Output of a DFT surrogate for possibly hypothetical materials (not first-principles results):

| Crystal | Symmetry | Functional | Remark | Result |
|---|---|---|---|---|
| Ni3 O9 Sr1 V2 | P3̄m1, no. 164 | ML-r2SCAN meta-GGA | - | hole mass 2.83 m_e |
| LaLu0.75Y0.25O3/KTa0.75Nb0.25O3 on PrScO3(001) | - | an ML model of a dielectric-dependent hybrid + SOC | this method failed a lab check | hole barrier from the first layer into the second 0.30 eV |
| Pd(111)/CaWO₄(112) | - | ML-r2SCAN+rVV10 with HSE06 band edges | - | electron barrier 2.00 eV |
| Ca2 Pd1 Sc6(202̄1) surface | P3̄m1, no. 164 | ML-r2SCAN meta-GGA | - | work function 3.04 eV |